Surrogate-model predictions

With ML-estimated r2SCAN+rVV10, we obtain for P63/mmc AuSn(0001) on Pnma Fe3C(010) a work of separation of 3.18 J/m².

Calculations on a tetragonal Ta2Se (001)/D022 NbGa3 (101) stack with ML-estimated r2SCAN+rVV10 yield a work of separation of 0.72 J/m².

Calculations on a L12 NbRh3 (111)/α-Al (111) stack with ML-estimated r2SCAN+rVV10 yield a work of separation of 5.04 J/m².

Calculations on C2/c Cu6Sn5(100) on P-6m2 ZrTe(10-11) with ML-estimated r2SCAN+rVV10 yield a work of separation of 2.05 J/m².

Calculations on a TiSi2 (111) (Fddd)/tetragonal FePt (100) stack with ML-estimated r2SCAN+rVV10 yield a work of separation of 3.88 J/m².

With ML-estimated r2SCAN+rVV10, we obtain for a tetragonal TiAl (101)/trigonal Li2ZrF6 (10-10) stack (remark: this method failed a lab check: work of separation) a work of separation of 0.45 J/m².

With ML-estimated r2SCAN+rVV10, we obtain for an orthorhombic CaTi2O4 (001)/orthorhombic ScSi (001) stack a work of separation of 1.46 J/m².

Calculations on Na(110) on MoSi2(101) (molybdenum disilicide structure) with ML-estimated r2SCAN+rVV10 (remark: this method has passed no lab check, and failed one on pairs that react) yield a work of separation of 1.5 J/m².